Properties predicted by machine learning (not calculations)

With ML-r2SCAN+rVV10, we obtain for YAlCO (R3) an elastic shear modulus of 87 GPa.
With ML-r2SCAN+U+rVV10, we obtain for CrRhCl6 (C2) an electron effective mass of 4.0 m₀.